Predictions of a model fitted to DFT for real and hypothetical materials (not simulated directly):

Q: What does ML-r2SCAN give for Mg/Se site exchange in Mg₃SeO₆ (R3) (charge: 0)?
A: The formation energy of a pair of neighbouring anti-site defects is 3.94 eV.

Task: estimate the ML-HSE06 + spin-orbit coupling result for the interface of In₀.₀₆₂₅Al₀.₉₃₇₅Sb with In₀.₁₈₇₅Al₀.₈₁₂₅As₀.₁₂₅Sb₀.₈₇₅ on InP(110) (remark: this method failed a lab check).
Answer: electron barrier from the first layer into the second layer 0.02 eV

Q: What does ML-r²SCAN+rVV10 give for the (0001) surface of Rb2O (P-3m1)?
A: The surface energy γ is 0.14 J m-2.

Q: What does ML-r²SCAN+rVV10 with HSE06 band edges give for Pt (001) on TiO₂ (001) (brookite structure)?
A: The electron Schottky barrier is 1.12 eV.